| Formula | Space group | Method | Volume [Å³/atom] |
|---|---|---|---|
| Er2MgAg4As3 (erbium magnesium silver arsenide) | P-4m2 | ML-r2SCAN | 20.2 |
| Cr2Sb2H4ICl8 | I-4m2 | ML-r²SCAN+rVV10 | 22.9 |